Estimates, from a fitted model

For each compound: ML-estimated elastic constant C44 [gigapascals]; ML-estimated thermal conductivity k [W/(m K)]; ML-estimated isotropic shear modulus [GPa]; ML-estimated Young's modulus [GPa]; ML-estimated indentation hardness [GPa]
PTm | 49.7, 10, 66, 156, 6.8
CeO8W2 | 28.0, 2.5, 32.5, 85, 5.7
Nb2MnPb3O9 | 56, 1.3, 53, 130, 4.6
F3FeLi | 32.2, 2.5, 31.9, 78, 2.4
Co0.27Cu0.73Pt3 | 98, 41, 79, 216, 2.5
ordered Rb0.5Na0.5Br | 5.8, 1.4, 8.4, 21.2, 0.13
MgPt | 73, 170, 60, 152, 3.4
Mg0.982Ge0.018O2H2 (P-3m1) | 21.7, 15, 36.1, 87, 3.9
Zn0.49Co2.51O4 | 88, 9, 80, 213, 13
BrLiO3 | 18.0, 1.4, 19.4, 48.0, 2.6
BiBr6NaRb2 | 7.8, 0.35, 8.1, 20.6, 0.56
Er0.7Eu0.3 | 21.6, 4.2, 14.8, 34.9, 0.39
Ti0.75V0.25 | 40.5, 14, 32.0, 85, 2.8
KCl0.28Br0.72 | 5.6, 2.9, 8.2, 20.3, 0.078
Gd0.25Ce0.75S1.007O0.015 | 30.6, 6.3, 45.7, 111, 3.8
La0.02Ce0.98Cr0.99 (Fm-3m, cubic) | 17.7, 5.8, 20.8, 53, 2.0
Dy2S7Ti2 | 42.1, 0.9, 40.8, 101, 3.4
HoN2 | 72, 12, 100, 251, 15
Mn6Pt6Yb | 83, 18, 76, 194, 5.6
Al0.47Y0.53N | 99, 7.0, 73, 193, 14
MoScTi | 32.2, 17, 36.3, 99, 3.2
KNaO4Se | 16.9, 1.6, 17.4, 43.2, 1.5
FIZn (P4/nmm, tetragonal) | 8.3, 1.7, 12.0, 29.7, 1.3
O8RuW2 (P213, cubic) | 30.4, 3.7, 29.5, 78, 6.4
Hf0.97Sc0.03 (P63/mmc, hexagonal) | 54, 22, 53, 138, 1.9
Mo0.9Nb0.1 | 103, 100, 124, 326, 3.9
F6ZnZr | 32.6, 2.7, 23.5, 48.6, 2.8
CoCrIr | 197, 33, 153, 383, 3.4
Rb0.6CoAg0.4O2.058 | 21.3, 3.3, 32.3, 86, 6.1
AgSe | 10.3, 2.3, 11.2, 29.9, 0.50
Sr0.62La1.38CuO4 | 64, 2.8, 68, 174, 6.4
BrFZn | 11.5, 1.9, 16.8, 43.1, 1.2